crystal  space group  functional  estimated band gap [eV]
Hf₈TaTe₇Se₃₂  #12  ML-vdW-DF-cx  0.00
Te₂PtCl  #5  ML-r2SCAN+rVV10  0.06